Approximate values from a learned model for known or invented materials.

crystal & method & remark & Schottky barrier height for electrons [eV] \\
\hline
Fd-3m Ti2C(100) on Fm-3m CaO(100) & ML-r2SCAN+rVV10 with HSE06 band edges & this method failed a lab check & 1.3 \\
Fm-3m Co2MnSi(110)/Pm-3m barium zirconate (110) interface & ML-r2SCAN+rVV10 with HSE06 band edges & this method failed a lab check & 0.9 \\